Task: estimate the ML-r2SCAN+rVV10, quasi-harmonic to first order result for Ca1 Cu1 La1 S3 in Pnma, no. 62.
Answer: average linear CTE at 300 K (r2SCAN) 14 ×10⁻⁶ K⁻¹

Q: What does ML-r2SCAN+rVV10 with HSE06 band edges give for oxygen incorporated on the selenium sublattice in In1 Se1 in R3m, no. 160 (Δμ at the growth limit of lowest defect ΔHf) (remark: further charges may be stable)?
A: The defect formation energy E^f for a mid-gap Fermi level is 0.7 eV.

Q: What does ML-r2SCAN+rVV10 give for the (110) surface of MgAlSeS in I212121?
A: The surface energy γ is 0.6 J/m².

Task: estimate the ML-r2SCAN+rVV10 result for F-43m ZnTe(111)B on Fm-3m CaF2(110) (remark: this method failed a lab check).
Answer: work of separation (WoS) 0.5 J/m²

Q: What does an ML model of the study of adsorption in HSE06+D4 (starting from r2SCAN's structures) give for C8 Hf3 Mo6 (11-22) in P-31m, no. 162?
A: The energy change on nitrogen adsorption using the HSE06 hybrid functional with Grimme's D4 dispersion is -0.9 eV.

Q: What does ML-r2SCAN+rVV10 give for KTlCd3In2Se7 in P-1?
A: The estimated band gap is 1.9 eV.

Q: What does ML-DFT-r2SCAN give for melt-quenched amorphous Sb–S (31 at.% Sb and 69 at.% S) (remark: a learned potential made the glass)?
A: The static dielectric constant is 17.

Task: estimate the ML-DFT-HSE06 result for C8H6FNO2 in P2_12_12_1, no. 19.
Answer: estimated band gap 4.4 eV

Task: estimate the ML-r2SCAN+rVV10 result for S and Se on each other's sites in WSeS in P-6m2 (charge: 0).
Answer: E_f (close antisite pair) -0.2 eV

Q: What does ML-r2SCAN+rVV10 give for H1 Pd1 Pt1 (21-30) in P-6m2, no. 187?
A: The surface energy γ is 1.7 J/m².

Task: estimate the ML-DFT-r2SCAN result for the N–H antisite pair in C9H20N2O4 in Cmc2_1, no. 36 (charge: 0).
Answer: E_f (close antisite pair) 0.5 eV

Task: estimate the ML-DFT-HSE06 result for O12 Sc1 Sr4 Ti3 in Im-3m, no. 229.
Answer: estimated band gap 0.0 eV

Q: What does ML-DFT-PBEsol give for MgInAs in I4/mmm?
A: The G-modulus is 22 GPa.

Task: estimate the ML model of a learned potential result for melt-quenched amorphous Ga–Ge–Si–Te–S (5 at.% Ga, 27 at.% Ge, 19 at.% Si, 9 at.% Te and 40 at.% S).
Answer: density 3.1 g/cc

Q: What does ML-DFT-r2SCAN give for La1 O6 P1 Ti1 (2-1-12) in P312, no. 149 (from the bulk band edges)?
A: The IP is 7.2 eV.

Task: estimate the ML-r2SCAN+rVV10 with HSE06 band edges result for cubic HfRu (110)/monoclinic GaTe (20-1) (remark: this method failed a lab check).
Answer: n-type barrier height 0.8 eV

Task: estimate the ML model of the study of a defect (r2SCAN, against HSE06's band edges, with one trapped carrier's self-interaction removed) result for beryllium incorporated on the boron sublattice in c-BN (remark: further charges may be stable).
Answer: ΔEf of the defect at midgap under optimal growth conditions for its formation 0.2 eV

Q: What does ML-DFT-r2SCAN give for Dy2SnS5 in Pbam?
A: The static dielectric constant κ is 19.

Q: What does ML-DFT-HSE06 give for Ca1 In2 O6 (0001) in P-31m, no. 162 (from the bulk band edges)?
A: The IP is 6.5 eV.

Q: What does ML-DFT-r2SCAN give for Co4 Mn1 Sn6 (31-1) in I-42m, no. 121?
A: The surface energy γ is 1.1 J/m².

Task: estimate the ML-RPBE result for As4 Co2 V1 Y1 (001) in P4_2/mmc, no. 131.
Answer: O adsorption energy (RPBE) -0.6 eV

Q: What does ML-r2SCAN+rVV10 give for monolayer GaTe on TiN(100)?
A: The unrelaxed work of separation W_sep is 0.5 J/m².

Q: What does ML-r2SCAN+rVV10 with HSE06 band edges give for monoclinic XeF4 (10-2) on monoclinic ZrSe3 (001)?
A: The valence-band offset (XeF4 minus ZrSe3) is -3.9 eV.

Task: estimate the ML-r2SCAN+rVV10 result for Ba3Hf2MgS8 in Pmc21.
Answer: G-modulus 31 GPa

Q: What does ML-DFT-r2SCAN give for Ni11 Y3 in Immm, no. 71?
A: The bulk resistivity at room temperature is 25 uOhm cm.

Task: estimate the ML-DFT-r2SCAN result for In1 Mg2 Zn1 (110) in P4/mmm, no. 123.
Answer: surface energy γ 0.7 J/m²

Q: What does ML-r2SCAN+U, with HSE06's ε∞ give for Sr4Mg4Si7GeO24 in R3m?
A: The static dielectric constant κ is 9.

Q: What does ML-r2SCAN+rVV10 give for La1 Mo2 O9 Tl1 in P1, no. 1?
A: The G-modulus is 27 GPa.

Task: estimate the ML-DFT-r2SCAN result for Pt2 Se1 Sr6 in Immm, no. 71.
Answer: estimated band gap 0.0 eV

Task: estimate the ML-DFT-PBEsol result for La4 Mo1 S3 in R32, no. 155.
Answer: estimated band gap 0.0 eV

Task: estimate the ML-DFT-r2SCAN result for In1 Ir1 O6 Sc1 in P-31c, no. 163 (remark: without LO-TO splitting).
Answer: maximum zone-center phonon frequency (no LO-TO splitting) 732 cm-1

Task: estimate the ML-DFT-r2SCAN result for Ag3 F29 Sn6 Y3 in C2/m, no. 12 (remark: without LO-TO splitting).
Answer: maximum zone-center phonon frequency (no LO-TO splitting) 540 cm-1